| crystal | symmetry | case | functional | remark | result |
|---|---|---|---|---|---|
| triclinic C12H24MgO2 | #2 | - | ML-DFT-r2SCAN | - | electronic permittivity by r2SCAN 2.42 |
| non-crystalline (P2O5)0.508(SiO2)0.333(Sc2O3)0.108(Ta2O5)0.05 | - | - | ML-r²SCAN+rVV10 | a learned potential made the glass | density 2.85 g/cm³ |
| Ta7H3CN5 | P-6m2 | (20-21) surface | ML-DFT-r2SCAN | - | work function 4.34 eV |
| Bi | R-3m | dilute Ti solute | ML-r²SCAN+rVV10 | - | heat of solution from its element 1.36 eV |